Within ML-r2SCAN+rVV10 shifted to the HSE06 gap, tetragonal MgFr₂Br₄ (space group #139) is found to have a birefringence at 589 nm of 0.0051.

orthorhombic GaBiO₃ (space group #62) was studied in ML-r2SCAN shifted to the HSE06 gap + spin-orbit coupling, where its birefringence at 589 nm equals 0.057.